Estimated by a model fitted to DFT

4H-SiC, Zn on Si's site next to a vacancy of Si; ML-predicted HSE06; stabilization energy of the pair in Zn_Si(+1) + v_Si(0) → Zn_Si–v_Si(+1): 0.96 eV
ferroelectric orthorhombic HfO2, Be substituting for Hf next to Te substituting for O; estimated HSE06; energy gain upon Be_Hf(-2) + Te_O(+2) → Be_Hf–Te_O(0): 3.18 eV